A machine-learned model estimated all of the following values to approximate the stated functional; they are not calculations or measurements. Some random noise has been added.

For the vacancy-titanium pair (V_In–Ti_In) in bixbyite indium oxide (Ia-3), the Eb for neutral defects (> 0 is attractive) at the surrogate HSE level of theory is about 2.4 eV.
The surrogate r²SCAN prediction for the dopant segregation energy of the a-Al₂O₃/Si₃Ge (001) interface with an extra C atom between lattice sites (remark: an idealized interface; a learned potential made the glass) is -4.1 eV.
Question: For an interface holding an amount of S equivalent to 0.75 ML between W (110) and TaN-ended Ta₂N (10-11) (ε-Fe2N structure) (remark: this method has passed no lab check, and failed one on pairs that react), what is the relaxed separation work in surrogate r²SCAN+rVV10? Answer: about 1.7 J/m^2.
The surrogate r²SCAN interface segregation energy for one Fe atom in an interstitial position where a-Hf₀.₆Mg₀.₄O₁.₆ meets Si (001) (remark: an idealized interface; a learned potential made the glass) is 0.3 eV.
Within the surrogate r²SCAN approximation, the relaxed interfacial work of separation for La₂O₃ (0001) (A-type sesquioxide structure) covered first with 5.3 B atoms per square nanometre and then with Pt (111) (remark: not checked against measurements) takes the value about 1.5 J/m^2.
In surrogate r²SCAN, the relaxed adhesion energy (work per area to split the interface, minimized over which surface keeps the impurity) associated with Cr (110) in contact with TiB (101) (FeB structure) across an interface containing B at an areal density of 7.2 nm^-2 (remark: not checked against measurements) is 4.82 J/m^2.
The surrogate r²SCAN result for the segregation energy of As occupying one Si site at the interface of Si (111) with an overlayer of HfGe (remark: an idealized interface) is -0.7 eV.
The surrogate HSE functional places the incremental binding energy (separate cluster and interstitial minus the combined complex, all neutral) for the F interstitial attached to a vacancy with one Mg on neighbouring lattice sites in diamond-cubic Ge (#227) at 2.2 eV.
Note on a pair made of Sn at the Al position and In at the Al position (SnAl–InAl) in wurtzite aluminum nitride (No. 186): pair binding energy for neutral defects (energy released on pairing) with surrogate HSE is 1.11 eV.
In the case of a nearest-neighbor Pdᵢ–V_Ga pair in gallium antimonide, the association energy (neutral defects, energy released on pairing) from surrogate HSE is 2.23 eV.
